Within ML-r²SCAN, monoclinic BaS8 in C2/c is found to have a hole effective mass of 1.97 m0.
Within ML-HSE, Rb6Te2O9 in C2/c is found to have an estimated VBM–CBM gap of 3.39 eV.
A cobalt atom occupying a bismuth lattice site in monoclinic BiSbO4 in C2/c was studied in ML-r²SCAN with HSE06 band edges (remark: further charges may be stable), where its charge-state transition level (−1/0) referenced to the VBM equals 2.02 eV.
the Sc2O3(110)/CuZn(110) interface was studied in ML-r²SCAN+rVV10 with HSE06 band edges, where its electron barrier height equals 2.29 eV.
A (010) slab of orthorhombic Pb2SrBaS6 in Pmn21 was studied in ML-r²SCAN, where its ionisation energy equals 5.59 eV.
Within ML-r²SCAN+rVV10, Sr40Sb9Ga51 metallic glass (remark: a learned potential made the glass) is found to have a volumetric mass density of 4.55 g cm⁻³.
rhombohedral Y3LaO6 in R3 was studied in ML-r²SCANh, where its ΔE_f equals -3.80 eV/atom.
Within ML-r²SCAN+U, tetragonal Sr2La2CoTe3MoO18 in P-4m2 is found to have a ΔE_f of -2.25 eV/atom.
a-Hf0.35Al0.35Si0.3O0.932N0.596 was studied in ML-r²SCAN+rVV10 (remark: a learned potential made the glass), where its elastic modulus equals 160 GPa.
A (10-10) slab of trigonal Mo2GaKO8 in P-3m1 was studied in ML-r²SCAN, where its ionisation energy equals 8.35 eV.
A (100) slab of tetragonal BiGdBr in P4/nmm was studied in ML-r²SCAN+rVV10, where its workfunction equals 3.68 eV.
A (10-2) slab of monoclinic C3H3CsN2O3S in P21/c was studied in ML-r²SCAN, where its surface energy equals 0.14 J/m^2.